Surrogate-model predictions

1. 4H-SiC [P63mc], Ag on the C site next to interstitial N: ML-HSE06 (remark: shallow levels aren't counted) 0/-1 level relative to the VBM 1.69 eV
2. monoclinic ZrO2, single P atom replacing O immediately neighbouring the Ge-on-Zr substitution: estimated HSE06 binding energy with the Fermi level at the conduction band's bottom 0.11 eV
3. BN [F-43m], nearest-neighbor pair of interstitial K and a Cl atom at an interstitial site: ML-HSE06 (remark: shallow levels aren't counted) +2/+1 level relative to the VBM 2.84 eV
4. rutile SnO2 [P42/mnm], substitutional calcium on the tin sublattice paired with hafnium replacing a tin atom: surrogate HSE06 binding energy (positive if they attract) (Fermi level at the conduction band's bottom) 0.23 eV
5. HfSiO4 [I41/amd], Nb-on-Hf substitution with the Si_Hf substitutional defect as its nearest neighbour: estimated HSE06 binding energy in the neutral charge state 0.13 eV
6. w-AlN, Hf_Al-Se_N pair: ML-HSE06 energy lowering upon pairing, Hf_Al(-1) + Se_N(0) → Hf_Al–Se_N(-1) 1.28 eV
7. anatase TiO2, Fe on the Ti site paired with a Ti vacancy in charge state -5: ML-HSE06 hopping barrier for long-range diffusion 2.03 eV
8. Ga2O3 [C2/m], interstitial silver diffusion, β-phase, charge +2: ML-r2SCAN migration enthalpy 0.29 eV
9. β-Si3N4 [P63/m], S_N-H_i complex: ML-HSE06 binding energy (positive if they attract) (Fermi level at the valence band's top) -0.6 eV
10. Si-I, Ag_Si-N_Si complex: surrogate HSE06 stabilization energy of the pair in Ag_Si(-1) + N_Si(0) → Ag_Si–N_Si(-1) 2 eV
11. α-quartz SiO2, Zr atom occupying a Si site beside Te on the O site: ML-predicted HSE06 binding energy (positive if they attract) (Fermi level at the valence band's top) 2.83 eV
12. wurtzite BeO [P63mc], nearest-neighbour configuration of Ta occupying one Be site and the Cr_i defect: surrogate HSE06 stabilization energy of the pair in Ta_Be(+2) + Cr_i(+1) → Ta_Be–Cr_i(+3) -0.6 eV
13. C [Fd-3m], Ru_C-V_C pair [+2], diamond-cubic: ML-estimated r2SCAN migration barrier 9.33 eV
14. diamond-cubic Ge, Zn on Ge's site next to interstitial Li: surrogate HSE06 binding energy with pair and constituents neutral 1.46 eV
15. wurtzite ZnO, extra Na atom between lattice sites and one C atom in place of a host Zn atom side by side: ML-HSE06 binding energy evaluated at the conduction band's bottom 0.8 eV
16. bulk 2H-MoS2, single Hf atom replacing Mo as a nearest neighbour of W occupying one Mo site: ML-HSE06 pair binding energy at total charge -1 -0.05 eV
17. wurtzite GaN [P63mc], Cu at an interstitial site paired with Ge on the Ga sublattice at nearest-neighbour distance: ML-predicted HSE06 (remark: shallow levels aren't counted) depth of the +2/0 level below the CBM 0.65 eV
18. zinc-blende ZnS, 0 state of Si_Zn–V_Zn pair: ML-HSE06 rate-limiting migration barrier 2.13 eV
19. HfO2 [Pca21], F_i-N_i complex: ML-HSE06 (remark: shallow levels aren't counted) +3/+2 level relative to the VBM 0.87 eV
20. zinc-blende CdTe, diffusing Cr interstitials with charge 0: ML-estimated r2SCAN migration barrier 0.53 eV
21. zinc-blende GaAs [F-43m], first-neighbour pair formed by Ba occupying one Ga site and one Cu atom in place of a host Ga atom: ML-predicted HSE06 (remark: shallow levels aren't counted) -2/-3 level below the conduction band minimum 0.34 eV
22. rhombohedral LaAlO3 [R-3c], Ge replacing a La atom next to W at an Al site: surrogate HSE06 charge-conserving binding energy for Ge_La(-1) + W_Al(0) → Ge_La–W_Al(-1) 0.7 eV
23. WSe2 [P63/mmc], interstitial Ti atom [+2], bulk 2H: ML-predicted HSE06 migration barrier 1.5 eV
24. zinc-blende ZnTe, Mg_Zn-V_Zn pair in the -2 charge state: estimated r2SCAN migration barrier 1.25 eV
25. La2O3 [P-3m1], Cu on the La site paired with a La vacancy [-4], hexagonal: ML-predicted HSE06 long-range migration barrier 1.53 eV
26. zinc-blende GaSb, +1 state of vacancy-assisted Ti on Ga sites (with V_Ga): ML-estimated r2SCAN hopping barrier for long-range diffusion 1.78 eV
27. zinc-blende InP, C_i-H_i complex: surrogate HSE06 (remark: shallow levels aren't counted) ε(0/-1) above the valence band maximum 1.33 eV
28. GaP, Ca_Ga–V_Ga pair in charge state -4, zinc-blende: ML-r2SCAN hopping barrier for long-range diffusion 2.22 eV
29. quartz-type GeO2, S_O-Se_O pair: estimated HSE06 binding energy for E_F pinned at mid-gap 0.2 eV
30. fluorite CaF2, Mn atom occupying a Ca site paired with an extra, interstitial Co atom: surrogate HSE06 (remark: shallow levels aren't counted) 0/-1 level, VBM-referenced 7.51 eV
31. α-SnO [P4/nmm], nearest-neighbor pair of a Ti atom occupying a Sn site and a P_Sn substitution: ML-estimated HSE06 (remark: shallow levels aren't counted) transition level above valence band (+1/-1) 0.5 eV
32. BAs, Sb_i in the +3 charge state, zinc-blende: ML-estimated r2SCAN migration barrier 2.68 eV